Learned estimates of DFT results for possibly hypothetical materials

Crystal & Functional & Remark & Result \\
\hline
Al$_{0.0625}$Ga$_{0.9375}$As$_{0.1875}$P$_{0.8125}$/Al$_{0.875}$Ga$_{0.125}$P heterojunction on AlP(001) & ML-HSE06+SOC & this method failed a lab check & valence band step from Al$_{0.875}$Ga$_{0.125}$P to Al$_{0.0625}$Ga$_{0.9375}$As$_{0.1875}$P$_{0.8125}$ 0.6 eV \\
In$_{0.1875}$Ga$_{0.8125}$As$_{0.0625}$Sb$_{0.9375}$/In$_{0.25}$Al$_{0.6875}$Ga$_{0.0625}$As heterojunction on GaSb(001) & ML-HSE06+SOC & this method failed a lab check & valence band step from In$_{0.25}$Al$_{0.6875}$Ga$_{0.0625}$As to In$_{0.1875}$Ga$_{0.8125}$As$_{0.0625}$Sb$_{0.9375}$ 0.7 eV \\
In$_{0.75}$Al$_{0.0625}$Ga$_{0.1875}$As$_{0.6875}$P$_{0.3125}$/In$_{0.875}$Al$_{0.125}$P heterojunction on In$_{0.625}$Al$_{0.375}$As(001) & ML-HSE06+SOC & this method failed a lab check & valence band step from In$_{0.875}$Al$_{0.125}$P to In$_{0.75}$Al$_{0.0625}$Ga$_{0.1875}$As$_{0.6875}$P$_{0.3125}$ 0.3 eV \\
Si$_{0.96875}$Ge$_{0.03125}$/Si$_{0.65625}$Ge$_{0.25}$Sn$_{0.09375}$ heterojunction on Ge$_{0.9375}$Sn$_{0.0625}$(001) & ML-HSE06+SOC & this method failed a lab check & valence band step from Si$_{0.65625}$Ge$_{0.25}$Sn$_{0.09375}$ to Si$_{0.96875}$Ge$_{0.03125}$ -0.1 eV \\
AlAs0.875Sb0.125/GaAs0.625P0.375 on AlAs(110) & ML-HSE06+SOC & this method failed a lab check & valence band step from GaAs$_{0.625}$P$_{0.375}$ to AlAs$_{0.875}$Sb$_{0.125}$ -0.2 eV \\
GaAs$_{0.3125}$Sb$_{0.6875}$/AlSb heterojunction on In$_{0.25}$Al$_{0.75}$As(001) & ML-HSE06+SOC & this method failed a lab check & valence band step from AlSb to GaAs$_{0.3125}$Sb$_{0.6875}$ 0.2 eV \\
ZnS/GaP$_{0.5}$Sb$_{0.5}$ heterojunction on InP(001) & ML-HSE06+SOC & this method failed a lab check & valence band step from GaP$_{0.5}$Sb$_{0.5}$ to ZnS -1.3 eV \\
CdTe/AlSb heterojunction on CdTe(001) & ML-HSE06+SOC & this method failed a lab check & valence band step from AlSb to CdTe -0.5 eV \\